Estimates, from a fitted model

ML-estimated band gap [eV]:
TiRhBi0.99P0.01, 1.2
Li9Si2Bi6NCl32, 3.4
CdGe2O5, 3.9
Na3Zn3Fe2P5, 0.8
tetragonal TiO1.8Se0.2 (P42/mnm), 1.6
In1.8Se2.93Cu0.07, 1.4
Co3O10PtTe2, 2.1
Hf0.4Mn0.6PS3, 2.2
K2NiC4N4, 3.4
Ge5BiO12, 4.0
Ga2SiSe3, 1.9
CsIn0.32W1.68O6, 3.5
Zn6AgBiTe5Se3, 0.9
Ga3O6SrTl, 3.8
Nb3Bi3Pt3S8, 0.48
Cd2SiGeAs4, 1.1
MgC4N6, 5.7
cubic Rb2Se0.25S0.75 (Fm-3m), 2.4
In0.12Ga0.9As0.88P0.1, 1.4
EuHf2CdSnSe8, 1.2
Ag8GeO6, 1.5
NaI0.97Br0.03, 5.7
S0.99Se0.01O3, 6.9
CsMg0.2O6W1.8, 3.4